Surrogate-model predictions

Crystal, Symmetry, Case, Functional, Remark, Result
4H-SiC, -, S at a site normally held by C immediately neighbouring one La atom in place of a host Si atom, estimated HSE06, shallow levels aren't counted, location of ε(0/-1) above the valence band edge 3.1 eV
bulk hexagonal BN, -, oxygen atom occupying a nitrogen site paired with scandium at a boron site, ML-predicted HSE06, shallow levels aren't counted, +1/0 thermodynamic level (from VBM) 3.57 eV
β-Ga2O3, -, complex of Ca on the Ga site and a Ni interstitial, ML-predicted HSE06, shallow levels aren't counted, position of the +1/0 level above the VBM 2.99 eV
rhombohedral perovskite LaAlO3, -, Br_O-Nb_Al pair, surrogate HSE06, shallow levels aren't counted, E(+5/+3) − E_VBM 0.09 eV
anatase TiO2, -, Sc-on-Ti substitution in the first coordination shell of Na on the Ti sublattice, estimated HSE06, shallow levels aren't counted, transition level above valence band (-2/-4) 1.66 eV
ZB GaAs, -, vanadium interstitial complexed with a hydrogen interstitial, estimated HSE, shallow levels aren't counted, charge-state transition level (+/0) referenced to the VBM 0.59 eV
θ-Al2O3, -, Nb_Al-Ti_Al pair, surrogate HSE06, shallow levels aren't counted, E(+2/+1) − E_VBM 3.07 eV
baddeleyite-type HfO2, -, Li in place of one Hf atom next to Ta in place of one Hf atom, ML-predicted HSE06, shallow levels aren't counted, location of ε(0/-2) above the valence band edge 1.49 eV
wurtzite AlN, P63mc, O_N substitutional defect in the first coordination shell of a single Cl interstitial, surrogate HSE06, shallow levels aren't counted, location of ε(+1/0) above the valence band edge 2.14 eV
wurtzite GaN, -, P on Ga's site next to Zr on Ga's site, ML-HSE06, shallow levels aren't counted, ε(+3/+1) − E_V 2.32 eV
InGaZnO4, P2/m, "nearest-neighbour configuration of substitutional Sn on the Zn site and the In monovacancy, an ordered alloy", ML-estimated HSE06, shallow levels aren't counted, ε(0/-1) referenced to the valence band edge 1.03 eV
tetragonal SrTiO3, I4/mcm, Sr vacancy and substitutional As on the Sr site on neighbouring sites, ML-HSE06, shallow levels aren't counted, -1/-3 thermodynamic level (from VBM) 2.87 eV